compound & symmetry & functional & work function [eV] \\
\hline
(22$\bar{1}$)-oriented Pd$_2$Nb$_3$Al$_4$ surface & #2 & ML-DFT (PBEsol) & 4.52 \\